Within ML-r²SCAN+rVV10, Ho4Sb12As3 in Pmm2 is found to have a light transmittance τv of a 10 nm layer of 18.1 %.
Within ML-r2SCAN meta-GGA, Y9Si8Sn3Te16 in P1 is found to have a light transmittance τv of a 10 nm layer of 29.5 %.
Within ML-r2SCAN meta-GGA, Zr8Ti2In in C2/m is found to have a light transmittance τv of a 10 nm layer of 21.2 %.
Within ML-r2SCAN meta-GGA, Zr8In4Cu3Pt in Amm2 is found to have a light transmittance τv of a 10 nm layer of 26.9 %.
Ba3Pt3As2 in Cmcm was studied in ML-r2SCAN meta-GGA, where its light transmittance τv of a 10 nm layer equals 35.5 %.
Within ML-r2SCAN meta-GGA, Sr4Ga2Sn7Ge11O6 in P-4m2 is found to have a light transmittance τv of a 10 nm layer of 29.9 %.
Ni10Pt9H2 in R-3m was studied in ML-r2SCAN meta-GGA, where its light transmittance τv of a 10 nm layer equals 21.5 %.
Within ML-r2SCAN meta-GGA, RaTaTeO6 in P-31c is found to have a light transmittance τv of a 10 nm layer of 79.6 %.
SrMgRe12Mo4 in P4/mmm was studied in ML-r2SCAN meta-GGA, where its light transmittance τv of a 10 nm layer equals 14.2 %.
Within ML-r2SCAN meta-GGA, Ti2Co3As2 in R3m is found to have a light transmittance τv of a 10 nm layer of 18.2 %.
Within ML-r2SCAN meta-GGA, ErTeGa in Pnma is found to have a light transmittance τv of a 10 nm layer of 29.1 %.
Within ML-r2SCAN meta-GGA, SrZnAl2 in Cmcm is found to have a light transmittance τv of a 10 nm layer of 19.1 %.